Crystal	Symmetry	Theory	Remark	Result
a-Ti24.1W4.7Nb2.5O68.7	-	ML-r2SCAN+rVV10	a learned potential made the glass	formation energy per atom -3.06 eV atom⁻¹
LaSc(BO3)2	R-3	ML-DFT (r2SCAN)	-	electronic contribution to the dielectric constant 3.49